{"compound": "In4As3P", "space_group": "#215", "system": "Cu interstitial", "method": "an ML model of the study of a defect (r2SCAN+rVV10, against HSE06's band edges)", "remark": "further charges may be stable", "ΔH_f of the defect at E_F = E_VBM + E_g/2 in its most favorable growth limit [eV]": 0.8}
{"compound": "InS(010) on top of TiN(100)", "method": "ML-r2SCAN+rVV10", "remark": "this method failed a lab check", "interface separation energy [J/m2]": 1.0}
{"compound": "CuCoAs2O7", "space_group": "#1", "method": "ML-HSE", "high-frequency dielectric constant": 3.6}
{"compound": "K2Se3(010) on top of Sc2Se3(001)", "method": "ML-r2SCAN+rVV10", "remark": "this method failed a lab check", "interface separation energy [J/m2]": 0.7}
{"compound": "EuSn3", "space_group": "Pm-3m", "system": "(111) surface", "method": "ML-r²SCAN", "electron work function [eV]": 3.6}
{"compound": "CrPtAsS2", "space_group": "#36", "system": "(150) surface", "method": "ML-r²SCAN", "electron work function [eV]": 5.3}
{"compound": "RuAsP3", "space_group": "#7", "system": "(010) surface, from the bulk band edges", "method": "ML-r²SCAN", "IP [eV]": 5.5}
{"compound": "bilayer FeGa2S4", "method": "ML-r2SCAN+rVV10", "remark": "this method failed a lab check", "separation work [J/m2]": 0.26}